1. GeAsSe(001) (Pnna) on top of lead telluride (110) (Fm-3m): ML-r²SCAN+rVV10 with HSE06 band edges barrier height for holes going from the film to the substrate -1.23 eV
2. Ni7CoGaZrMg2 in Cm: ML-r2SCAN predicted Eg 0.00 eV
3. palladium in P63/mmc, Co in dilute solid solution: ML-r2SCAN solution enthalpy referenced to the pure solute element -0.18 eV
4. (211) strontium dioxide surface in I41/acd: ML-r2SCAN ionization potential 3.96 eV
5. WTi4Ge5Sb5 in P4/n: ML-r2SCAN E_f -0.30 eV per atom
6. Co5Cu3SbP in I4/mmm, (213) surface: ML-r2SCAN NH3 adsorption energy (r2SCAN) -0.99 eV
7. Ir4NbMo in Pmmn: ML-r2SCAN incompressibility 333 GPa
8. Bi0.7Si0.3O1.65/1L molybdenum ditelluride: ML-r²SCAN with hybrid band edges (remark: a learned potential made the glass; this method failed a lab check) conduction-band offset ΔEc (insulator minus the semiconductor) 0.67 eV